iron-cobalt-phosphorus metallic glass (58 at.% Fe, 34 at.% Co and 8 at.% P) | ML-DFT-r2SCAN (remark: a learned potential made the glass) | energy of formation: -0.01 eV per atom
monoclinic LiCu3Zr2O6 (C2/m, No. 12) | ML-DFT-r2SCAN | shear modulus: 35.6 GPa
InAlN (In fraction 0.3125)/AlGaN (Al fraction 0.5625), pseudomorphic on Al0.5Ga0.5N(10−10) | ML-HSE06 + spin-orbit coupling (remark: this method failed a lab check) | CBM of Al0.5625Ga0.4375N relative to In0.3125Al0.6875N: 0.89 eV
orthorhombic AcInO3 (Pnma, No. 62) | ML-r2SCAN, quasi-harmonic to first order | r2SCAN-calculated average linear thermal expansivity at room temperature: 8.0 ×10⁻⁶ K⁻¹
hexagonal SrSc2Se4 (P6mm, No. 183) | ML-evGW0 | predicted band gap: 2.47 eV
cubic PdO2 (Pa-3, No. 205) | ML-DFT-r2SCAN | orientation-averaged linear expansion coefficient α(300 K): 5.9 ×10⁻⁶ K⁻¹
Co3Ga–a-Al2O3 interface | ML-DFT-r2SCAN (remark: a learned potential made the glass; this method failed a lab check) | gate electrode EWF: 4.25 eV
cubic La12ZnCo6 (Im-3, No. 204) | ML-DFT-r2SCAN | predicted band gap: 0.00 eV